Machine-learning estimates, not calculations

Formula & Method & Remark & Result \\
\hline
YIr$_{2}$ (111) [Fd-3m]/NbSi$_{2}$ (10-11) [P6$_{2}$22] interface & surrogate r2SCAN+rVV10 & - & separation work 4.36 J/m2 \\
I4/mcm Fe2B(211) on P4/mmm TiAl(110) & surrogate r2SCAN+rVV10 & - & separation work 4.09 J/m2 \\
Pb(001) on ZrO2(−111) (baddeleyite structure) & surrogate r2SCAN+rVV10 & this method failed a lab check: a work of adhesion's change between two substrates & ideal work of separation (W$_{sep}$) 0.45 J/m2 \\
Be(0001) on RhSi(110) (FeSi structure) & surrogate r2SCAN+rVV10 & this method has passed no lab check, and failed one on pairs that react & ideal work of separation (W$_{sep}$) 2.58 J/m2 \\
Pm-3m YB6(111) on P-6m2 MoC(10-10) & surrogate r2SCAN+rVV10 & - & separation work 3.76 J/m2 \\
YAg (100) [Pm-3m]/HfZrO$_{4}$ (001) [P-1] [baddeleyite (001)] interface & surrogate r2SCAN+rVV10 & this method failed a lab check: work of separation & separation work 3.2 J/m2 \\
FeB (110) [Pnma]/PtGe$_{2}$ (110) [Pnnm] interface & surrogate r2SCAN+rVV10 & - & separation work 1.86 J/m2 \\
Al$_{4}$C$_{3}$ (0001) [R-3m]/As$_{2}$SO$_{6}$ (001) [P2$_{1}$2$_{1}$2] interface & surrogate r2SCAN+rVV10 & - & separation work 0.53 J/m2 \\
I41/a CaZnF4(101) on Pbcn BiVO4(001) & surrogate r2SCAN+rVV10 & - & separation work 0.92 J/m2 \\
P42/mnm TiO2(101) on P42/mnm GeO2(101) & surrogate r2SCAN+rVV10 & - & separation work 3.41 J/m2 \\
Zr$_{9}$S$_{2}$ (001) [I4$_{1}$/amd]/ZnAl$_{2}$S$_{4}$ (100) [Fd-3m] interface & surrogate r2SCAN+rVV10 & this method failed a lab check: work of separation & separation work 2.99 J/m2 \\
BaNbO$_{3}$ (100) [Pm-3m]/KNiF$_{3}$ (100) [Pm-3m] interface & surrogate r2SCAN+rVV10 & this method failed a lab check: work of separation & separation work 2.18 J/m2 \\
rhombohedral BaSnF6(10-10)/rhombohedral Ga2O3(01-12) & surrogate r2SCAN+rVV10 & - & separation work 0.72 J/m2 \\
Pd$_{2}$Ge (10-10) [P-62m]/Ni$_{3}$B (001) [Pnma] interface & surrogate r2SCAN+rVV10 & - & separation work 3.69 J/m2 \\
AlSb (110) [F-43m]/Rh$_{2}$O$_{3}$ (010) [Pbcn] interface & surrogate r2SCAN+rVV10 & - & separation work 2.59 J/m2 \\
Fdd2 Au2O3(100) on P-3m1 Tm2O2S(0001) & surrogate r2SCAN+rVV10 & - & separation work 1.51 J/m2 \\
Ti$_{2}$InN (0001) [P6$_{3}$/mmc]/BaF$_{2}$ (111) [Fm-3m] interface & surrogate r2SCAN+rVV10 & this method failed a lab check: work of separation & separation work 0.89 J/m2 \\
LuPd (110) [Pm-3m]/Co$_{2}$Si (101) [Pnma] interface & surrogate r2SCAN+rVV10 & - & separation work 3.69 J/m2 \\
Fd-3m LaNi2(100) on Pmmn CuTe(001) & surrogate r2SCAN+rVV10 & - & separation work 1.64 J/m2 \\
Fm-3m TiC(100) on P6/mmm AlB2(10-11) & surrogate r2SCAN+rVV10 & - & separation work 2.51 J/m2 \\
Fe$_{3}$O$_{4}$ (100) [Fd-3m]/Pt (100) [Fm-3m] interface & surrogate r2SCAN+rVV10 & - & separation work 3.08 J/m2 \\
YSi$_{2}$ (001) [I4$_{1}$/amd]/BaTe (100) [Fm-3m] interface & surrogate r2SCAN+rVV10 & this method failed a lab check: work of separation & separation work 0.58 J/m2 \\
Y (0001) on MoB$_{2}$ (10−14) (rhombohedral MoB$_{2}$ type) & surrogate r2SCAN+rVV10 & this method has passed no lab check, and failed one on pairs that react & ideal work of separation (W$_{sep}$) 3.62 J/m2 \\
Ba$_{2}$Nb$_{5}$O$_{9}$ (001) [P4/mmm]/LuMg (100) [Pm-3m] interface & surrogate r2SCAN+rVV10 & - & separation work 2.39 J/m2 \\
Zn (0001) [P6$_{3}$/mmc]/NiS (02-21) [R3m] interface & surrogate r2SCAN+rVV10 & - & separation work 1.24 J/m2 \\
I222 Ag2BaSnS4(100) on P-3m1 BaMg2Bi2(0001) & surrogate r2SCAN+rVV10 & - & separation work 0.59 J/m2 \\
P63mc MgTe(10-10) on P41212 TeO2(101) & surrogate r2SCAN+rVV10 & - & separation work 0.57 J/m2 \\
ZrH$_{2}$ (101) [I4/mmm]/TiSi (001) [Pnma] interface & surrogate r2SCAN+rVV10 & - & separation work 2.07 J/m2 \\
P6/mmm YCo5(0001) on Fddd TiSi2(001) & surrogate r2SCAN+rVV10 & - & separation work 5.19 J/m2 \\
Pd$_{3}$Te$_{2}$ (110) [Cmcm]/HfH$_{2}$ (101) [I4/mmm] interface & surrogate r2SCAN+rVV10 & - & separation work 2.16 J/m2 \\
Cr$_{3}$Si (100) [Pm-3n]/TaB (010) [Cmcm] interface & surrogate r2SCAN+rVV10 & - & separation work 5.92 J/m2 \\
Nb$_{4}$AlC$_{3}$ (0001) [P6$_{3}$/mmc]/CaCd$_{2}$Sb$_{2}$ (10-11) [P-3m1] interface & surrogate r2SCAN+rVV10 & this method failed a lab check: work of separation & separation work 2.19 J/m2 \\